{"compound": "CsMoTcO7", "space_group": "Cmc2_1", "method": "ML-r2SCAN+U", "rigidity modulus [GPa]": 14}
{"compound": "Ba12Zn4Si2Ge6S3", "space_group": "P2_1/c", "method": "ML-r²SCAN", "ωp [eV]": 0.8}
{"compound": "Ta2O5-MgO-Nb2O5 glass (molar ratio 68.8:21.4:9.8)", "method": "ML-r²SCAN", "remark": "a learned potential made the glass", "low-frequency dielectric constant": 19}
{"compound": "amorphous Al96La4 oxide", "method": "ML-r2SCAN+rVV10", "remark": "a learned potential made the glass", "elastic modulus [GPa]": 153}
{"compound": "Cmcm HfTe5(010) on Fm-3m YP(100)", "method": "ML-r2SCAN+rVV10", "remark": "this method failed a lab check", "separation work [J/m2]": 0.4}
{"compound": "glassy Fe55P29Pb16", "method": "ML-r²SCAN", "remark": "a learned potential made the glass; the modulus is about 15% above a fully relaxed glass's", "elastic modulus [GPa]": 83}
{"compound": "BaCAsH6Br3", "space_group": "P2_12_12_1", "method": "ML-r2SCAN+rVV10", "electron band mass [m_0]": 1.3}
{"compound": "GeRuCTe3", "space_group": "Pca21", "method": "ML-r²SCAN", "formation energy from the elements [eV/atom]": 0.0}